A fitted model's guesses for materials that may not exist.

Compound  Theory  Remark  Schottky barrier to the conduction band [eV]
Cr (111) [Im-3m] deposited on SnSe (100) [Pnma]  ML-r²SCAN+rVV10 with HSE06 band edges  this method failed a lab check  0.07
R-3m Sb(01-15) on R-3m Ba3V2O8(01-12)  ML-r²SCAN+rVV10 with HSE06 band edges  this method failed a lab check  1.96
Pm-3m HoTl(110) on Cmcm AgCuS(010)  ML-r²SCAN+rVV10 with HSE06 band edges  this method failed a lab check; 4f levels left out  0.37
P63/mmc Ti(10-11) on P4mm BaTiO3(100), fit 4  ML-r²SCAN+rVV10 with HSE06 band edges  this method failed a lab check  0.09